Surrogate-model predictions

[ML-r2SCAN+rVV10] Fd-3m Ge(110) on P63/mmc WSe2(0001): work per unit area to separate the interface into two free surfaces = 0.31 J/m²
[ML-r2SCAN+rVV10] P63/mmc Ru(10-10) on Fm-3m NaI(110) (remark: this method failed a lab check: work of separation): work per unit area to separate the interface into two free surfaces = 0.99 J/m²